Crystal & Theory & Remark & Result \\
\hline
InAlSb (In fraction 0.375)/In0.8125Ga0.1875As0.875Sb0.125 heterojunction on AlP0.1875Sb0.8125(001) & ML-HSE06 with spin–orbit coupling & this method failed a lab check & CBO (In0.8125Ga0.1875As0.875Sb0.125 − In0.375Al0.625Sb) -1.21 eV \\
In0.25Ga0.75As0.3125Sb0.6875/InGaSb (In fraction 0.0625) heterojunction on GaSb(001) & ML-HSE06 with spin–orbit coupling & this method failed a lab check & CBO (In0.0625Ga0.9375Sb − In0.25Ga0.75As0.3125Sb0.6875) 0.33 eV \\
GaAsP (P fraction 0.875)/Si0.125Ge0.75Sn0.125 heterojunction on Si(001) & ML-HSE06 with spin–orbit coupling & this method failed a lab check & CBO (Si0.125Ge0.75Sn0.125 − GaAs0.125P0.875) -0.24 eV \\
SiGe (Ge fraction 0.28125)/SiGe (Ge fraction 0.59375) heterojunction on Si0.6875Ge0.3125(001) & ML-HSE06 with spin–orbit coupling & this method failed a lab check & CBO (Si0.40625Ge0.59375 − Si0.71875Ge0.28125) 0.18 eV \\
MgSTe (Te fraction 0.25)/CdSe heterojunction on ZnSe0.5625Te0.4375(110) & ML-HSE06 with spin–orbit coupling & this method failed a lab check & CBO (CdSe − MgS0.75Te0.25) -1.27 eV \\
InAlAs (In fraction 0.75)/InAlAs (In fraction 0.625) heterojunction on GaAs(110) & ML-HSE06 with spin–orbit coupling & this method failed a lab check & CBO (In0.625Al0.375As − In0.75Al0.25As) 0.16 eV \\
AlGaP (Al fraction 0.875)/Al0.125Ga0.875As0.25P0.75 heterojunction on GaAs(001) & ML-HSE06 with spin–orbit coupling & this method failed a lab check & CBO (Al0.125Ga0.875As0.25P0.75 − Al0.875Ga0.125P) 0.38 eV \\
InP/AlGaSb (Al fraction 0.125) heterojunction on ZnSe0.3125Te0.6875(110) & ML-HSE06 with spin–orbit coupling & this method failed a lab check & CBO (Al0.125Ga0.875Sb − InP) 0.60 eV \\
Ge/Al0.25Ga0.75As0.8125P0.1875 on Ge(110) & ML-HSE06 with spin–orbit coupling & this method failed a lab check & CBO (Al0.25Ga0.75As0.8125P0.1875 − Ge) 0.24 eV \\
In0.625Ga0.375As0.875P0.125/Si heterojunction on GaAs(001) & ML-HSE06 with spin–orbit coupling & this method failed a lab check & CBO (Si − In0.625Ga0.375As0.875P0.125) -0.18 eV \\
CdS0.9375Se0.0625/Al0.5Ga0.5As0.375Sb0.625 on GaAs0.5625Sb0.4375(110) & ML-HSE06 with spin–orbit coupling & this method failed a lab check & CBO (Al0.5Ga0.5As0.375Sb0.625 − CdS0.9375Se0.0625) 0.94 eV \\
In0.1875Al0.8125As0.8125Sb0.1875/GaP heterojunction on GaAs(001) & ML-HSE06 with spin–orbit coupling & this method failed a lab check & CBO (GaP − In0.1875Al0.8125As0.8125Sb0.1875) -0.06 eV \\